Machine-learning estimates, not calculations

Task: estimate the surrogate HSE06 result for Li at a site normally held by Hf with the Y-on-Hf substitution as its nearest neighbour in polar orthorhombic HfO2.
Answer: complex binding energy for total charge -4 -0.34 eV